These calculated values have been blurred a little, so none is exact

approximate HSE06 predicts that C substituting for O and the Zr-on-Si substitution side by side in α-quartz SiO2 (remark: C_O–Zr_Si(-1) has rearranged away from the named sites) has a 0/-1 ionization level above the VBM of 3.88 eV. approximate HSE06 predicts that a complex of the Si-on-Hf substitution and Sc on the Hf sublattice at nearest-neighbour separation in HfO2 (Pca21) has a transition level for -1/-2 relative to the VBM of 4.42 eV. approximate HSE06 gives a complex of Mg in place of one Ga atom and a missing Ga atom in alpha-GaN (remark: the host may rearrange around Mg_Ga–v_Ga(+1); the host may rearrange around Mg_Ga–v_Ga(0); Mg_Ga–v_Ga can rearrange into a lower defect) a transition level above valence band (+1/0) of 1.09 eV. approximate HSE06 predicts that Y on the Al sublattice and C at a site normally held by Al on neighbouring sites in α-Al2O3 (remark: the host may rearrange around C_Al–Y_Al(+3)) has a (+3/+2) level measured from the valence band maximum of -0.29 eV. approximate HSE06 predicts that a complex of aluminum at a zirconium site and substitutional aluminum on the zirconium sublattice in HfZrO4 (Pc) (an ordered alloy) (remark: the host may rearrange around Al_Zr–Al_Zr(0)) has a transition level above valence band (0/-2) of 2.01 eV. approximate HSE06 predicts that Ca occupying one Zr site in the first coordination shell of one Ca atom in place of a host Zr atom in monoclinic ZrO2 (remark: the host may rearrange around Ca_Zr–Ca_Zr(-1); the host may rearrange around Ca_Zr–Ca_Zr(-2)) has a -1/-2 charge-state transition energy above the VBM of 1.3 eV.